# Neural-network predictions for known or invented materials (not calculations)

Formula & Space group & Theory & ε∞ \\
\hline
AsBrO3 & Pmma & ML-r²SCAN & 3.68 \\
Co4La2Te2AsS2O20 & P-1, triclinic & ML-HSE06 & 3.45 \\
Na2SbBr5 & Cmcm, orthorhombic & ML-r²SCAN & 3.64 \\
cubic double perovskite InSr2SbO6 & - & ML-r2SCANh & 3.66 \\
Ac2NHTe & I-4m2, tetragonal & ML-HSE06 & 7.00 \\
Sr2P2Se6 & P21/c & ML-HSE06 & 5.50 \\
GdNaCl4 & I41/a, tetragonal & ML-HSE06 & 3.05 \\
MgInBO4 & Pnma & ML-HSE06 & 3.20 \\